- LaAl₀.₅Lu₀.₅O₃/Ba₀.₅Sr₀.₅Sn₀.₅Ti₀.₅O₃, (001) orientation, at the in-plane lattice constant of KTaO₃: an ML model of a dielectric-dependent hybrid with spin–orbit coupling (remark: this method failed a lab check) CBM of Ba₀.₅Sr₀.₅Sn₀.₅Ti₀.₅O₃ relative to LaAl₀.₅Lu₀.₅O₃ -1.87 eV
- β-Al0.75Ga1.25O3/β-Al1.25In0.25Ga0.5O3 on β-Al1.25In0.25Ga0.5O3(010): an ML model of a dielectric-dependent hybrid with spin–orbit coupling (remark: this method failed a lab check) CBM of β-Al₁.₂₅In₀.₂₅Ga₀.₅O₃ relative to β-Al₀.₇₅Ga₁.₂₅O₃ -0.06 eV
- PbZrO₃/BaTiO₃, (001) orientation, at the in-plane lattice constant of SrTiO₃: an ML model of a dielectric-dependent hybrid with spin–orbit coupling (remark: this method failed a lab check) CBM of BaTiO₃ relative to PbZrO₃ -0.60 eV
- β-Al₀.₂₅In₀.₂₅Ga₁.₅O₃/β-AlIn₀.₂₅Ga₀.₇₅O₃, (010) orientation, at the in-plane lattice constant of β-AlGaO₃: an ML model of a dielectric-dependent hybrid with spin–orbit coupling (remark: this method failed a lab check) CBM of β-AlIn₀.₂₅Ga₀.₇₅O₃ relative to β-Al₀.₂₅In₀.₂₅Ga₁.₅O₃ 0.67 eV
- β-Al₀.₇₅In₀.₅Ga₀.₇₅O₃/β-AlIn₀.₅Ga₀.₅O₃, (2̄01) orientation, at the in-plane lattice constant of β-Ga₂O₃: an ML model of a dielectric-dependent hybrid with spin–orbit coupling (remark: this method failed a lab check) CBM of β-AlIn₀.₅Ga₀.₅O₃ relative to β-Al₀.₇₅In₀.₅Ga₀.₇₅O₃ 0.10 eV
- LaGa₀.₇₅Sc₀.₂₅O₃/KTaO₃, (001) orientation, at the in-plane lattice constant of KTaO₃: an ML model of a dielectric-dependent hybrid with spin–orbit coupling (remark: this method failed a lab check) CBM of KTaO₃ relative to LaGa₀.₇₅Sc₀.₂₅O₃ -2.68 eV
- Ba₀.₅Pb₀.₅Hf₀.₇₅Sn₀.₂₅O₃/Sr₀.₅Ca₀.₅ZrO₃, (001) orientation, at the in-plane lattice constant of SrZrO₃: an ML model of a dielectric-dependent hybrid with spin–orbit coupling (remark: this method failed a lab check) CBM of Sr₀.₅Ca₀.₅ZrO₃ relative to Ba₀.₅Pb₀.₅Hf₀.₇₅Sn₀.₂₅O₃ 0.88 eV
- Ba₀.₅Pb₀.₅Ti₀.₅Ge₀.₅O₃/SrHf₀.₅Ti₀.₅O₃, (001) orientation, at the in-plane lattice constant of LaScO₃: an ML model of a dielectric-dependent hybrid with spin–orbit coupling (remark: this method failed a lab check) CBM of SrHf₀.₅Ti₀.₅O₃ relative to Ba₀.₅Pb₀.₅Ti₀.₅Ge₀.₅O₃ 0.39 eV